Learned estimates of DFT results for possibly hypothetical materials (not first-principles results)

[ML-DFT-HSE06] orthorhombic LiZnGaAs2 in #43: estimated band-gap energy = 1.21 eV
[ML-r2SCAN+D3] amorphous As17Si9Te44Se30 (remark: a learned potential made the glass): estimated E_gap (excl. tail states) = 1.25 eV
[ML-DFT-r2SCAN] Ti3Nb3Sb2 in Pmm2, (120) surface: E_surf = 1.75 J/m²
[ML-DFT-HSE06] Ta7Sn8BiRu4Pt4 in Pc: estimated band-gap energy = 0.97 eV
[ML-r2SCAN+rVV10] orthorhombic SrTeSe3 in #19: shear modulus of elasticity = 15.8 GPa
[ML-DFT-HSE06] glassy Ga23As43Te34 (at.%) (remark: a learned potential made the glass): estimated E_gap (excl. tail states) = 1.58 eV
[ML-DFT-r2SCAN] hexagonal Mg3RhAg2Zn3 in #189: incompressibility = 85 GPa
[an ML model of the study of adsorption in HSE06 (starting from r2SCAN's structures)] cubic Be3Al in #225, (111)-oriented surface: DFT-HSE06 adsorption energy of atomic sulfur = -2.00 eV
[ML-DFT-r2SCAN] trigonal KYCd2Te4 in #164, T/K = 300: lattice thermal conductivity κ_pure of isotopically pure material = 1.74 W/mK
[ML-DFT-r2SCAN] monoclinic SrPr2Zr2S8 in #9: electronic part of the relative permittivity at the r²SCAN level = 7.41
[ML-DFT-r2SCAN] orthorhombic SrHf2Mn in #63: resistivity ρ at 300 K = 85 μΩ cm
[ML-r2SCAN+rVV10] trigonal MgCd2Se2S in #147 (remark: without LO-TO splitting): highest Γ-point phonon frequency = 335 cm-1
[ML-G0W0 with spin-orbit coupling] tetragonal Ho6Cd6HgS12O4 in #114 (remark: 4f levels left out): estimated band-gap energy = 2.65 eV
[ML-r2SCAN+rVV10] orthorhombic zirconium monosilicide in #63, (043)-oriented surface: work function = 3.97 eV
[ML-r2SCAN+rVV10] glassy Ge61Si31Se8 (at.%) (remark: a learned potential made the glass): formation energy relative to the pure elements = 0.13 eV per atom
[ML-r2SCAN+rVV10] monoclinic BaCaCu2Sn3Se6S3 in #3 (remark: without LO-TO splitting): highest Γ-point phonon frequency = 350 cm-1
[ML-DFT-r2SCAN] Pt in Fm-3m, dilute Fe solute: heat of solution with respect to the pure elemental solute = -1.36 eV
[ML-DFT-HSE06] triclinic Zn3Fe2Te3O15 in #2, (001)-oriented surface, from the bulk band edges: E_vac − E_VBM = 8.07 eV
[an ML model of a learned potential] glassy (SrO)0.468(SiO2)0.468(Ta2O5)0.064: dens. = 4.14 g cm⁻³
[ML-r2SCAN+rVV10] Al(111) coating on LaScO3(001) (remark: this method failed a lab check): W_sep = 1.31 J/m²
[ML-DFT-HSE06] orthorhombic copper zinc germanium sulfide in #31, cobalt incorporated on the germanium sublattice (remark: further charges may be stable): transition level ε(1-/0) measured from the VBM = 0.20 eV
[ML-r2SCAN+rVV10, without spin-orbit coupling, over all directions] triclinic HoS2 in #2: electron effective mass = 0.53 m_0
[ML-DFT-HSE06] triclinic P10H7Br2NO in #2: estimated band-gap energy = 3.19 eV
[ML-r2SCAN, averaged at 300 K, over all directions] rhombohedral magnesium tin nitride in #166: mean hole effective mass mh* = 1.11 m_0